Machine-learning estimates for possibly hypothetical materials

With ML-DFT (r2SCAN), we obtain for Bi2HfK2Pd2Ti (P-4m2, #115) an ε_2^inter(0.5 eV) of 10.0.
Calculations on Mg2SnTa (F-43m, #216) with ML-DFT (r2SCAN) yield an ε_2^inter(0.5 eV) of 17.8.
Calculations on CuIrRh6 (Pm-3, #200) with ML-DFT (r2SCAN) yield an ε_2^inter(0.5 eV) of 219.
Calculations on Ag2AlFe9Zr (Cmme, #67) with ML-DFT (r2SCAN) yield an ε_2^inter(0.5 eV) of 89.
Calculations on AuGa3In9Y4 (F-43m, #216) with ML-DFT (r2SCAN) yield an ε_2^inter(0.5 eV) of 109.
With ML-DFT (r2SCAN), we obtain for Au12Rh3Sc4V (P2_1/m, #11) an ε_2^inter(0.5 eV) of 70.
Calculations on AlRh5Zr2 (Pbam, #55) with ML-DFT (r2SCAN) yield an ε_2^inter(0.5 eV) of 57.
Calculations on CaInMg (Cmcm, #63) with ML-DFT (r2SCAN) yield an ε_2^inter(0.5 eV) of 43.1.